compound  symmetry  method  ΔHf [eV/atom]
Y11H12F3NO2  Pmmn  ML-r²SCAN+rVV10  -1.7
BaNiMg9  P63/mmc  ML-DFT-r2SCAN  0.0
MgZn5Ga4Ru  R3m  ML-DFT-r2SCAN  -0.1
GeCrTiSe4  Imma  ML-DFT-r2SCAN  -0.8